Estimated by a model fitted to DFT

Pt(001)/La2SiO5(−101) was studied in ML-estimated r²SCAN+rVV10 (remark: this method failed a lab check: a work of adhesion's change between two substrates), where its work of separation equals 1.18 J/m².
PdCoO2(0001) on Cu2GeTe3(101) was studied in ML-estimated r²SCAN+rVV10, where its work of separation equals 2.8 J/m².
Within ML-estimated r²SCAN+rVV10, Fm-3m Cu(110) on C2/c CaAl4O7(100) (remark: this method failed a lab check: work of separation) is found to have a work of separation of 0.86 J/m².
Fm-3m ScS(100) on P4/nmm ZrS(001) was studied in ML-estimated r²SCAN+rVV10, where its work of separation equals 0.99 J/m².
Ru(0001)/BeAl2O4(101) was studied in ML-estimated r²SCAN+rVV10 (remark: this method failed a lab check: a work of adhesion's change between two substrates), where its work of separation equals 1.48 J/m².
P4/mmm TiAl(001) on Pm-3m ScAl3(100) was studied in ML-estimated r²SCAN+rVV10, where its work of separation equals 4.86 J/m².
Hf5Si3(10-10) on HoMg(110) was studied in ML-estimated r²SCAN+rVV10, where its work of separation equals 2.94 J/m².
SrGa4(103) on trigonal La2O3(0001) was studied in ML-estimated r²SCAN+rVV10 (remark: this method failed a lab check: work of separation), where its work of separation equals 0.87 J/m².
Within ML-estimated r²SCAN+rVV10, R-3c AlF3(01-12) on Pca21 HfO2(110) is found to have a work of separation of 1.15 J/m².
Within ML-estimated r²SCAN+rVV10, V2C(010) on Bi2Te3(0001) (remark: this method failed a lab check: work of separation) is found to have a work of separation of 1.64 J/m².
Sr2B2O5(101) on MgPdF6(01-12) was studied in ML-estimated r²SCAN+rVV10, where its work of separation equals 0.93 J/m².
Nb3B2(100) on AgI(110) was studied in ML-estimated r²SCAN+rVV10 (remark: this method failed a lab check: work of separation), where its work of separation equals 1.66 J/m².
Within ML-estimated r²SCAN+rVV10, V6Si5(011) on Ti2GaN(10-10) is found to have a work of separation of 2.19 J/m².
Within ML-estimated r²SCAN+rVV10, TiH2(101) on Cr3C(011) is found to have a work of separation of 3.61 J/m².
Within ML-estimated r²SCAN+rVV10, Ca(001)/TiSi(110) (remark: this method has passed no lab check, and failed one on pairs that react) is found to have a work of separation of 1.82 J/m².
Within ML-estimated r²SCAN+rVV10, Mg(0001) on Y5Ge3(0001) is found to have a work of separation of 1.46 J/m².
LuPd(100) on NbAs(103) was studied in ML-estimated r²SCAN+rVV10, where its work of separation equals 3.13 J/m².
Within ML-estimated r²SCAN+rVV10, ScGe(010) on ZnAs2(100) (remark: this method failed a lab check: work of separation) is found to have a work of separation of 1.08 J/m².
Mg(0001) on InAs(111)A was studied in ML-estimated r²SCAN+rVV10 (remark: this method failed a lab check: work of separation), where its work of separation equals 1.13 J/m².
P63mc GaN(0001)B on P63/mmc LiO(0001) was studied in ML-estimated r²SCAN+rVV10, where its work of separation equals 2.22 J/m².
Al(100) on YCu5(10-10) was studied in ML-estimated r²SCAN+rVV10, where its work of separation equals 2.67 J/m².
LaCu2(10-11) on YSi(111) was studied in ML-estimated r²SCAN+rVV10, where its work of separation equals 1.95 J/m².
Na(110) on Hf3Al3C5(0001) was studied in ML-estimated r²SCAN+rVV10, where its work of separation equals 1.03 J/m².
Pm-3m SrMg(100) on C2/m TaAs2(20-1) was studied in ML-estimated r²SCAN+rVV10, where its work of separation equals 2.15 J/m².